Estimates, from a fitted model

# ML-estimated modulus of compression [GPa]; ML-estimated indentation hardness [GPa]; ML-estimated melting temperature T_m [K]; ML-estimated volume per atom V₀ [Å³]
Cr0.97P0.03N1.97 = 320 25.1 1904 8.01
TmOs4Sb12 = 112 4.56 1514 23.2
CrPdSb2Zr2 = 119 5.5 1631 19.87
Ba2Ca2Ce3Cu6Sn8 = 57 3.44 1331 25.1
Ba6Cd7F26 = 61 1.50 1269 15.69
YZn4P12 = 68 7.1 1247 19.07
V0.98Sc0.02 (Im-3m, No. 229) = 156 1.90 2117 13.99
K2SeI6 = 14.0 0.62 658 39.9
Al3As13Ga7NaSr4 = 54 4.94 1363 23.8
AgPS2 = 30.7 1.29 821 20.5
P2H6OS = 9.2 1.14 298 12.57
Eu2S3 (C2/m, No. 12) = 76 2.94 1819 22.6
Rh0.36Ru0.64 = 288 2.80 2251 13.57
Ca6O24Ru5 = 72 4.20 1198 13.33
Al0.36Fe0.64O2H = 156 8.6 1229 8.41
CeCuLaSi3 = 91 5.9 1672 20.8